# Surrogate-model predictions for known or invented materials (not first-principles results)

## Cs2SnNb6Br18 [R-3, #148]
ML-r2SCAN+rVV10 results
CBM effective mass: 12.4 m₀

## BaNaGaAg4F10 [P21/c, #14]
ML-DFT-r2SCAN results
CBM effective mass: 0.55 m₀

## Cd3CaNb2O9 [P-3m1]
ML-DFT-r2SCAN results
CBM effective mass: 0.52 m₀

## Cs3AuBr2 [Immm, #71]
ML-r2SCAN+rVV10 results
CBM effective mass: 0.78 m₀

## NaLiRuNbO6 [Pc, #7]
ML-DFT-r2SCAN results
CBM effective mass: 1.43 m₀

## potassium perbromate [Pnma, #62]
ML-DFT-r2SCAN results
CBM effective mass: 0.82 m₀

## TlNaCaF6 [P312, #149]
ML-DFT-r2SCAN results
CBM effective mass: 0.86 m₀

## LaVPuO6 [P312, #149]
ML-DFT-r2SCAN results
CBM effective mass: 9.0 m₀

## NpOCl [P4/nmm]
ML-DFT-r2SCAN results
CBM effective mass: 1.83 m₀

## PbCdHgF6 [P-31c, #163]
ML-DFT-r2SCAN results
CBM effective mass: 0.81 m₀

## PuSi2O6 [C2/m, #12]
ML-DFT-r2SCAN results
CBM effective mass: 14.9 m₀

## Cs2NaP [P63/mmc, #194]
ML-r2SCAN+rVV10 results
CBM effective mass: 0.245 m₀

## Rb4SrCl6 [P312, #149]
ML-r2SCAN+rVV10 results
CBM effective mass: 0.46 m₀

## FeAuO2 [P42/mcm, #132]
ML-r2SCAN+U results
CBM effective mass: 1.71 m₀

## InTiO3Cl [C2/m, #12]
ML-DFT-r2SCAN results
CBM effective mass: 5.0 m₀

## SrMg2ZnF8 [Cmmm, #65]
ML-DFT-r2SCAN results
CBM effective mass: 0.56 m₀

## ordered Sc0.5Ga0.5N [Pna21, #33]
ML-HSE06 with spin-orbit coupling where it matters, over all directions results
CBM effective mass: 0.94 m₀

## BaMgO2 [P3121, #152]
ML-DFT-r2SCAN results
CBM effective mass: 0.45 m₀

## Sn2TeS6 [C2/m, #12]
ML-r2SCAN+rVV10 results
CBM effective mass: 0.51 m₀

## CsYCdCl6 [P312, #149]
ML-r2SCAN+U+rVV10 results
CBM effective mass: 0.76 m₀

## Ca2NbO4Br [Pbcm, #57]
ML-DFT-r2SCAN results
CBM effective mass: 1.87 m₀

## Rb2TlRhF6 [Fm-3m, #225]
ML-DFT-r2SCAN results
CBM effective mass: 1.53 m₀

## Li2C2O4·8H2O [P-1, #2]
ML-DFT-r2SCAN results
CBM effective mass: 5.7 m₀

## Rb2SnTe3 [Pnma]
ML-DFT-r2SCAN results
CBM effective mass: 0.52 m₀